{"compound": "PdB4O7", "space_group": "#31", "method": "ML-HSE06", "ε_inf": 3.55}
{"compound": "Ba2InUS6", "space_group": "#14", "method": "ML-r2SCAN and HSE06", "ε_inf": 6.15}